{"compound": "La₂Pd₃NiBe₄", "space_group": "P4̄m2, No. 115", "method": "ML-r²SCAN", "visible transmittance T_vis at a film thickness of 10 nm [%]": 30.5}
{"compound": "Th₈Ga₂Si₂Bi₄N₃", "space_group": "Pm, No. 6", "method": "ML-r²SCAN", "visible transmittance T_vis at a film thickness of 10 nm [%]": 25.4}